Machine-learning estimates, not calculations

Q: What does surrogate HSE06 give for a nearest-neighbor pair of Ta at a B site and Mg replacing a B atom in cubic BAs in F-43m (remark: shallow levels aren't counted)?
A: The 0/-1 thermodynamic level below the CBM is 0.18 eV.

Task: estimate the ML-estimated HSE06 result for a nearest-neighbor pair of Zn at an Y site and Fe substituting for Y in bixbyite Y2O3 (remark: shallow levels aren't counted).
Answer: transition level below conduction band (0/-1) 4.18 eV

Q: What does surrogate HSE06 give for a single Si atom replacing As adjacent to an interstitial Mn atom in zinc-blende GaAs in F-43m (remark: shallow levels aren't counted)?
A: The depth of the +1/0 level below the CBM is 0.66 eV.

Task: estimate the ML-predicted HSE06 result for a nearest-neighbor pair of a Sn_Mo substitution and P in place of one S atom in bulk 2H-MoS2 (remark: shallow levels aren't counted).
Answer: distance of the -1/-2 level below the conduction band 0.63 eV

Q: What does ML-predicted HSE06 give for an Ag atom occupying a C site next to S in place of one C atom in 4H-SiC in P63mc (remark: shallow levels aren't counted)?
A: The charge transition level (+2/+1) below the conduction band minimum is 2.45 eV.

Q: What does ML-HSE06 give for a nearest-neighbor pair of an O_i interstitial and a Be_Zr substitution in m-ZrO2 (remark: shallow levels aren't counted)?
A: The charge transition level (-2/-4) below the conduction band minimum is 2.24 eV.

Task: estimate the surrogate HSE06 result for the nearest-neighbour pair of P occupying one O site and a single N interstitial in monoclinic HfO2 in P21/c (remark: shallow levels aren't counted).
Answer: ε(+6/+4) measured down from the conduction band edge 4.43 eV

Q: What does ML-HSE06 give for substitutional Sr on the Hf site with an interstitial Fe atom as its nearest neighbour in Hf0.5Zr0.5O2 in hafnia's polar orthorhombic form, with Hf and Zr in alternate (001) planes (remark: shallow levels aren't counted)?
A: The charge transition level (0/-1) below the conduction band minimum is 2.66 eV.

Task: estimate the surrogate HSE06 result for P replacing a La atom beside substitutional N on the O sublattice in hexagonal La2O3 in P-3m1 (remark: shallow levels aren't counted).
Answer: transition level below conduction band (+6/+5) 3.86 eV

Task: estimate the ML-predicted HSE06 result for the Ca_W-I_S complex in tungstenite (WS2) in P63/mmc (remark: shallow levels aren't counted).
Answer: distance of the 0/-1 level below the conduction band 1.27 eV

Q: What does ML-predicted HSE06 give for a nearest-neighbor pair of an extra, interstitial chromium atom and phosphorus on the silicon site in diamond cubic Si (remark: shallow levels aren't counted)?
A: The transition level below conduction band (+2/+1) is 0.57 eV.

Task: estimate the surrogate HSE06 result for Ti on B's site next to interstitial F in zinc-blende BN (remark: shallow levels aren't counted).
Answer: energy of the +2/+1 transition below the conduction band bottom 5.53 eV